Surrogate-model predictions

| Formula | Symmetry | System | Theory | Remark | Result |
|---|---|---|---|---|---|
| polar orthorhombic HfO2 | - | nearest-neighbor pair of In at a Hf site and C substituting for Hf | ML-HSE06 | - | complex binding energy, C_Hf(+2) + In_Hf(-1) → C_Hf–In_Hf(+1) 0.86 eV |
| α-quartz SiO2 | - | Mg on Si's site next to interstitial Na | ML-predicted HSE06 | - | energy gain upon Mg_Si(-1) + Na_i(+1) → Mg_Si–Na_i(0) 1.67 eV |
| θ-Al2O3 | C2/m | extra, interstitial hydrogen atom beside carbon in place of one oxygen atom | estimated HSE06 | shallow levels aren't counted | distance of the -1/-3 level below the conduction band 0.35 eV |